Machine-learning estimates, not calculations

3C-SiC (F-43m), vacancy-mediated In diffusion on the Si sublattice, q = +1 by surrogate r2SCAN meta-GGA → migration barrier 7.05 eV
diamond (C), F interstitial defect complexed with a vanadium interstitial defect by estimated HSE06 hybrid DFT (remark: shallow levels aren't counted) → acceptor ionization energy (0/−1) 4.62 eV
wurtzite AlN, substitutional C impurity at the N site complexed with a substitutional Zn impurity at the Al site (C_N–Zn_Al) by ML-estimated HSE06 hybrid DFT → complex binding energy for (C_N-Zn_Al)⁺³ formed from C_N⁺³ + Zn_Al⁰ (positive = bound) 3.17 eV
zircon-type HfSiO4, substitutional Mg impurity at the Si site complexed with a substitutional Re impurity at the Hf site (Mg_Si–Re_Hf) by ML-HSE06 hybrid DFT → complex binding energy for (Mg_Si-Re_Hf)⁻³ formed from Mg_Si⁻² + Re_Hf⁻¹ (positive = bound) -0.34 eV
zinc-blende GaAs, substitutional C impurity at the As site complexed with a substitutional In impurity at the Ga site (C_As–In_Ga) by surrogate HSE06 hybrid DFT → complex binding energy for E_F = E_v + E_g/2 (positive = bound) 0.07 eV
monoclinic HfO2 (P21/c), As on O's site next to Si on Hf's site by estimated HSE06 hybrid DFT (remark: shallow levels aren't counted) → transition level ε(+3/+1) measured down from the CBM 3.17 eV
α-quartz SiO2 (P3221), vacancy of O next to interstitial H by ML-predicted HSE06 hybrid DFT (remark: shallow levels aren't counted) → transition level ε(0/−1) measured down from the CBM 2.2 eV
rhombohedral YOF (R-3m), vacancy-mediated Be diffusion on the Y sublattice, q = -4 by estimated r2SCAN meta-GGA → migration barrier 2.34 eV